| Formula | Space group | Functional | Fröhlich coupling constant α for electrons |
|---|---|---|---|
| scheelite-type silver(I) periodate | - | ML-r2SCAN meta-GGA | 1.4 |
| BeAlSiAs3 | R-3c | ML-r2SCAN meta-GGA | 0.14 |
| LaInGa2SeS4 | P-1 | ML-r2SCAN+rVV10 and r2SCAN | 2.1 |
| Sc2AlAgTeO8 | P42nm | ML-r2SCAN meta-GGA | 1.9 |